Estimates, from a fitted model

Each compound, then its ML-estimated volume per atom [Å³]
CsC: 34.1
Ce0.9La0.1O1.9: 13.65
Y6Br13: 30.6
CaCrH2S5: 18.33
C2/c GaI3Cl6: 32.8
La4I5Si4O22: 15.14
H6C5SeCr3O2: 11.22
ZrAl2Cu5: 13.79
Li5H8Br2N6O: 11.06
Ba3V4AgO12: 14.57
FeH10N2Br5O: 14.32
Ba3LiPt2O9: 14.24
In0.92Al0.08P: 25.0
Rb2Cu0.03Li0.97IrC6N6: 18.43
Si12NiH16S8O2: 16.52
Ba2GdVO6: 15.89
KBe6Si5Sn3P15: 18.76
KP2S3F: 24.0
S4GaW: 21.3
Rb2Dy3S4Cl9: 27.8
BiAsPdO6: 12.33
SiTeP3O11: 12.84